# ML estimates (not calculations)

| Formula | Symmetry | Case | Theory | Result |
|---|---|---|---|---|
| Mn2(BO3)F | Pnma | - | ML-r²SCAN+U | heat of formation -2.49 eV per atom |
| TiTcMnSi | F-43m | - | ML-r2SCAN | mean linear CTE at 300 K 8.8 10⁻⁶/K |
| CsCu2NbO4 | I4/mcm | temperature: 300 | ML-r2SCAN | Tr(κ_L)/3 of the isotopically pure material at 300 K (BTE, r2SCAN functional) 1.28 W m⁻¹ K⁻¹ |
| B in Au at 600 K | - | - | ML-r2SCAN | free energy change per solute atom on segregation from the bulk to grain boundaries -0.24 eV |